Values estimated by a neural network for materials that may not exist (not simulated directly).

formula, symmetry, case, method, ionization energy [eV]
lanthanum arsenate (LaAsO₄), I4₁/amd, "(1 0 0) facet, from the bulk band edges", ML-HSE06 hybrid DFT, 8.63
indium orthoborate (InBO₃), R32, "(011̄2) facet, from the bulk band edges", ML-HSE06 hybrid DFT, 8.63
ordered Te₀.₇₅Se₂.₂₅As₂, R3̄, "(0001) facet, from the bulk band edges", ML-HSE06 hybrid DFT, 5.33
Na₄FeO₃, Cc, "(3 1 1̄) facet, from the bulk band edges", ML-HSE06 hybrid DFT, 3.05